Approximate values from a learned model for possibly hypothetical materials (not calculations)

Sn₂SrCs₃I₉ (P3̄m1); ML-r2SCAN+rVV10 shifted to the HSE06 gap; birefringence in the long-wavelength limit: 0.010
MgPbGeCl₆ (P3̄1c); ML-r2SCAN+U+rVV10 shifted to the HSE06 gap; maximum theoretical PV efficiency for a 0.5-micrometer-thick absorber (direct absorption only): 0 %
AgZn₃Sr₂Si₄ (P4̄m2); ML-r²SCAN; ε2 at 1 eV excluding the intraband (Drude) term: 19
Al₈Ga₃Sc₃ (Immm); ML-r²SCAN; volume: 18 Å^3/atom
Ca3Cr2O7 (Cmc21); ML-r2SCAN+U shifted to the HSE06 gap; photon energy hν at the 10 per micron onset of direct absorption: 2.7 eV
Ta₂Ti₂Ni₃O₁₂ (C2/m); ML-r2SCAN+U; Js: 0.00 T
PaTlKCl₆ (P3̄1c); ML-r2SCAN+rVV10 shifted to the HSE06 gap; refractive-index anisotropy at 589 nm: 0.024
Li4YPu3Po8 (R-3m); ML-r²SCAN; predicted electronic band gap Eg with SOC included: 0.1 eV
Al2VCl8 (C2/c); ML-r2SCAN+U+rVV10 shifted to the HSE06 gap; long-wavelength limit of the optical refractive index n∞: 1.7
Sc₃C₂ (C2/m); ML-r²SCAN; elastic constant C13: 52 GPa
Au₃IrNi₂Hf₃ (P6̄2m); ML-r²SCAN; mass density: 16 g/cc
P₁₂H₈O₄Nb₂ (Cm); ML-r2SCAN with spin–orbit coupling; energy separation of the spin-split valence bands: 1.7 meV